# Estimates from a network trained on simulations

Q: What does ML-r2SCAN+U give for rhombohedral cadmium calcium oxide (CdCa3O7) [#148]?
A: The ionic permittivity is 6.9.

Q: What does ML-DFT-r2SCAN give for monoclinic HfCaSi2O7 [#5]?
A: The ionic permittivity is 8.3.

Task: estimate the ML-DFT-r2SCAN result for orthorhombic Pb2SrGeSe4 [#40].
Answer: ionic permittivity 32.2

Q: What does ML-DFT-r2SCAN give for monoclinic lead gallium tantalum oxide (PbGaTaO5) [#15]?
A: The ionic permittivity is 46.

Task: estimate the ML-DFT-r2SCAN result for hexagonal barium calcium yttrium oxide (BaCa2Y6O12) [#174].
Answer: ionic permittivity 16.9

Task: estimate the ML-r2SCAN and r2SCAN+rVV10 result for cubic Rb2PoCl6 [#225].
Answer: ionic permittivity 4.28

Task: estimate the ML-DFT-r2SCAN result for orthorhombic DyNaGeO4 [#62].
Answer: ionic permittivity 5.4

Task: estimate the ML-r2SCAN+U and HSE06 result for Ca2Cr2O7 [P-1].
Answer: ionic permittivity 8.2

Q: What does ML-r2SCAN and r2SCAN+rVV10 give for tetragonal SnGa4As2Se [#121]?
A: The ionic permittivity is 2.48.

Q: What does ML-DFT-r2SCAN give for orthorhombic lithium titanium molybdenum oxide (Li2Ti3Mo2O13) [#61]?
A: The ionic permittivity is 21.7.

Q: What does ML-r2SCAN and r2SCAN+rVV10 give for cubic Tl2O (thallium(I) oxide) [#225]?
A: The ionic permittivity is 16.2.

Q: What does ML-DFT-r2SCAN give for orthorhombic Bi2O6S [#68]?
A: The ionic permittivity is 52.

Task: estimate the ML-DFT-r2SCAN result for tetragonal RbYOTe [#129].
Answer: ionic permittivity 6.9

Task: estimate the ML-DFT-r2SCAN result for orthorhombic vanadium bismuth copper sulfide (VBi2CuS4) [#36].
Answer: ionic permittivity 15.5

Task: estimate the ML-DFT-r2SCAN result for tetragonal Zn2SeS [#115].
Answer: ionic permittivity 3.09

Task: estimate the ML-DFT-r2SCAN result for monoclinic KBiS2 (potassium bismuth sulfide) [#15].
Answer: ionic permittivity 16.3